Estimates for ideal, clean interfaces

cubic TiIr3(110)/anti-Ruddlesden-Popper Ca4P2O(001)
functional: surrogate r2SCAN+rVV10
remark: this method failed a lab check: work of separation
work of interfacial separation: 2.3 J/m^2

cubic GaP(110)/double perovskite Ca3WO6(001)
functional: surrogate r2SCAN+rVV10
work of interfacial separation: 1.2 J/m^2

Pm-3m MgPd(111) on P-6m2 WC(10-11)
functional: surrogate r2SCAN+rVV10
work of interfacial separation: 3.3 J/m^2

rock-salt NdS(100)/orthorhombic PdP2O6(010)
functional: surrogate r2SCAN+rVV10
remark: this method failed a lab check: work of separation
work of interfacial separation: 1.5 J/m^2

P-62m Pt2Ge(10-10) on Fm-3m ZrN(100)
functional: surrogate r2SCAN+rVV10
work of interfacial separation: 2.6 J/m^2

fcc Ni(110)/cubic CoCr2O4(110)
functional: surrogate r2SCAN+rVV10
remark: this method failed a lab check: work of separation
work of interfacial separation: 1.6 J/m^2

sulvanite-type Cu3TaTe4(100)/tetragonal PdSe(001)
functional: surrogate r2SCAN+rVV10
work of interfacial separation: 1.1 J/m^2

cubic TiRu(100)/orthorhombic YGe(001)
functional: surrogate r2SCAN+rVV10
work of interfacial separation: 3.5 J/m^2

413 MAX phase AlTi4N3(0001)/cubic LaZn(110)
functional: surrogate r2SCAN+rVV10
work of interfacial separation: 2.9 J/m^2

orthorhombic ScSi(111)/tetragonal NbAs(103)
functional: surrogate r2SCAN+rVV10
work of interfacial separation: 1.9 J/m^2

trigonal TiSe2(0001)/hexagonal GaN(10-10)
functional: surrogate r2SCAN+rVV10
remark: this method failed a lab check: work of separation
work of interfacial separation: 0.5 J/m^2

P4/mmm FePd(101) on C2/c YNbO4(010)
functional: surrogate r2SCAN+rVV10
remark: this method failed a lab check: work of separation
work of interfacial separation: 0.8 J/m^2

Ir(001)/VC(001) (rock salt structure)
functional: surrogate r2SCAN+rVV10
remark: this method has passed no lab check, and failed one on pairs that react
work of separation (WoS): 3.8 J/m^2

trigonal Ni2In3(10-10)/body-centered tetragonal In(101)
functional: surrogate r2SCAN+rVV10
work of interfacial separation: 1.9 J/m^2

trigonal Ta2C(0001)/cubic TiN(100)
functional: surrogate r2SCAN+rVV10
work of interfacial separation: 2.9 J/m^2

Ni(111)/Mo2C(101) (ζ-Fe2N structure)
functional: surrogate r2SCAN+rVV10
remark: this method has passed no lab check, and failed one on pairs that react
work of separation (WoS): 4.1 J/m^2

CuZn(110) on ZrSiO4(100) (zircon structure)
functional: surrogate r2SCAN+rVV10
remark: this method failed a lab check: a work of adhesion's change between two substrates
work of separation (WoS): 0.8 J/m^2

cubic GaN(110)/cubic SrTiO3(110)
functional: surrogate r2SCAN+rVV10
work of interfacial separation: 1.6 J/m^2

P63/mmc Be(10-11) on I-42d MgGeAs2(110)
functional: surrogate r2SCAN+rVV10
remark: this method failed a lab check: work of separation
work of interfacial separation: 1.5 J/m^2

P6/mmm NbAu2(10-10) on Im-3m Nb(100)
functional: surrogate r2SCAN+rVV10
work of interfacial separation: 4.3 J/m^2

hexagonal Mg(0001)/tetragonal Si3Ge(112) [diamond structure (110)]
functional: surrogate r2SCAN+rVV10
remark: this method failed a lab check: work of separation
work of interfacial separation: 1.9 J/m^2

orthorhombic V3B4(001)/hexagonal MgB2(0001)
functional: surrogate r2SCAN+rVV10
work of interfacial separation: 5.6 J/m^2

bcc W(111)/C15 YNi2(111)
functional: surrogate r2SCAN+rVV10
work of interfacial separation: 4.1 J/m^2

P-6m2 WC(10-10) on P-3m1 Ti2O(01-11)
functional: surrogate r2SCAN+rVV10
work of interfacial separation: 5.2 J/m^2